# Predictions of a model fitted to DFT for possibly hypothetical materials (not first-principles results)

compound; symmetry; theory; reflectance at 550 nm [%]
Hf6NbV8GaCu8; P4/mmm; ML-DFT (r2SCAN); 53
MgV2Co14Sn12Bi4; P31m; ML-DFT (r2SCAN); 49
Ca3Zn5Ga4Ir2Au2; P-3m1; ML-DFT (r2SCAN); 60
Fe2Cu9PtAu12; Pm; ML-DFT (r2SCAN); 64